Q: What does ML-DFT (r2SCAN) give for TmCu3I3Cl3 (C2/m, #12) (remark: 4f levels left out)?
A: The r2SCAN band gap before spin-orbit correction is 2.18 eV.

Q: What does ML-DFT (r2SCAN) give for Rb2TlCl3 (Pnma, #62)?
A: The r2SCAN band gap before spin-orbit correction is 4.18 eV.

Task: estimate the ML-DFT (r2SCAN) result for N14Cl15O22S4Pr3 (P-1, #2) (remark: 4f levels left out).
Answer: r2SCAN band gap before spin-orbit correction 2.46 eV

Q: What does ML-DFT (r2SCAN) give for Sb2O3(SeO4)2 (C2/c, #15)?
A: The r2SCAN band gap before spin-orbit correction is 2.59 eV.

Q: What does ML-DFT (r2SCAN) give for P8H13LiO3 (P-1, #2)?
A: The r2SCAN band gap before spin-orbit correction is 3.41 eV.

Q: What does ML-DFT (r2SCAN) give for Tl2PbSnF6 (C2/m, #12)?
A: The r2SCAN band gap before spin-orbit correction is 2.63 eV.

Task: estimate the ML-DFT (r2SCAN) result for Ba5Ge2As6 (Pbam).
Answer: r2SCAN band gap before spin-orbit correction 0.10 eV

Q: What does ML-DFT (r2SCAN) give for CaSbAsO6 (P312)?
A: The r2SCAN band gap before spin-orbit correction is 3.90 eV.